Machine-learning estimates, not calculations

Q: What does surrogate r2SCAN+rVV10 give for Fm-3m NaCl(100) on I-42d ZnGeP2(110)?
A: The ideal work of separation (W_sep) is 0.28 J/m².

Task: estimate the surrogate r2SCAN+rVV10 result for zinc aluminate (110) with an yttrium monosilicide (111) overlayer (remark: this method failed a lab check: work of separation).
Answer: ideal work of separation (W_sep) 1.67 J/m²

Task: estimate the surrogate r2SCAN+rVV10 result for terbium nitride (100) with a SrCaSn(100) overlayer.
Answer: ideal work of separation (W_sep) 0.82 J/m²

Q: What does surrogate r2SCAN+rVV10 give for iridium(111) with a Ti2AlN(0001) overlayer?
A: The ideal work of separation (W_sep) is 6.39 J/m².

Task: estimate the surrogate r2SCAN+rVV10 result for ZrRh3(111) with a LaGa2(0001) overlayer.
Answer: ideal work of separation (W_sep) 3.65 J/m²

Q: What does surrogate r2SCAN+rVV10 give for bismuth dioxide (11-1) with a Ta2Se(001) overlayer (remark: this method failed a lab check: work of separation)?
A: The ideal work of separation (W_sep) is 0.43 J/m².

Task: estimate the surrogate r2SCAN+rVV10 result for Fddd SrN6(001) on P4/nmm LaOBr(001).
Answer: ideal work of separation (W_sep) 0.28 J/m²

Q: What does surrogate r2SCAN+rVV10 give for Cmmm Nb5B6(010) on P6/mmm AlB2(10-11)?
A: The ideal work of separation (W_sep) is 3.9 J/m².